{"formula": "melt-quenched amorphous As3Se19Te78", "xc": "ML-r2SCAN with HSE06's shift", "remark": "a learned potential made the glass; this method failed a lab check", "estimated Tauc gap [eV]": 0.55}
{"formula": "melt-quenched amorphous SiO2-Al2O3-B2O3 (22.9 mol% Al2O3 and 4.5 mol% B2O3, balance SiO2)", "xc": "ML-r2SCAN with HSE06's shift", "remark": "a learned potential made the glass; this method failed a lab check", "estimated Tauc gap [eV]": 6.60}
{"formula": "amorphous Zr57Fe43 oxide", "xc": "ML-r2SCAN with HSE06's shift", "remark": "a learned potential made the glass; this method failed a lab check", "estimated Tauc gap [eV]": 4.24}
{"formula": "melt-quenched amorphous Al2O3-In2O3-SiO2 (24.5 mol% In2O3 and 18.2 mol% SiO2, balance Al2O3)", "xc": "ML-r2SCAN with HSE06's shift", "remark": "a learned potential made the glass; this method failed a lab check", "estimated Tauc gap [eV]": 3.89}
{"formula": "melt-quenched amorphous Ge34S19Sb22Se25", "xc": "ML-r2SCAN with HSE06's shift", "remark": "a learned potential made the glass; this method failed a lab check", "estimated Tauc gap [eV]": 0.72}
{"formula": "melt-quenched amorphous Sb48Sn52", "xc": "ML-r2SCAN with HSE06's shift", "remark": "a learned potential made the glass; this method failed a lab check", "estimated Tauc gap [eV]": 0.27}
{"formula": "melt-quenched amorphous Si0.89Ca0.06B0.05OxNy (N/(N+O) = 0.35)", "xc": "ML-r2SCAN with HSE06's shift", "remark": "a learned potential made the glass; this method failed a lab check", "estimated Tauc gap [eV]": 5.36}
{"formula": "melt-quenched amorphous As22La37S41", "xc": "ML-r2SCAN with HSE06's shift", "remark": "a learned potential made the glass; this method failed a lab check", "estimated Tauc gap [eV]": 2.13}